ML estimates for possibly hypothetical materials

Crystal; Space group; Case; Theory; Remark; E(-/0) - E_VBM [eV]
Ge₂(CN₂)N₂; Aea2; N self-interstitial (Nᵢ); ML-DD-RSH-CAM; further charges may be stable; 3.42
Hf3SiO8; I-42m; O vacancy; ML-HSE06; further charges may be stable; 5.61
Ca4TiSb4; P-1; Al on Ti's site; ML-r2SCAN with HSE06 band edges; further charges may be stable; 0.10
Li₂ZnSiS₄; I4̄; Si-site Al (AlSi); ML-r2SCAN+rVV10 with HSE06 band edges; further charges may be stable; 0.95
BaLaAuSeS2; Cmcm; C on Se's site; ML-DD-RSH-CAM; further charges may be stable; 1.56
NaInMo2O8; P-1; N on O's site; ML-r2SCAN with HSE06 band edges; further charges may be stable; 2.15
AlGa₃Co₂Se₈; Pna2₁; vacancy on the Co sublattice (VCo); ML-HSE06; further charges may be stable; 0.72
cuprite Cu₂O; -; H at an interstitial site (Hᵢ); ML-r2SCAN with HSE06 band edges; further charges may be stable; 1.45
Ge₄Se₉; Pca2₁; Se-site N (NSe); ML-r2SCAN+rVV10 with HSE06 band edges; further charges may be stable; 1.03
CaCd7S8; F-43m; Cd on S's site; ML-HSE06; further charges may be stable; 2.65
NaLaOsH₆; F4̄3m; Na-site Mg (MgNa); ML-r2SCAN with HSE06 band edges; further charges may be stable; 3.61
ZnAl₁₀O₁₆; R3m; Zn-site Ni (NiZn); ML-HSE06; further charges may be stable; 5.08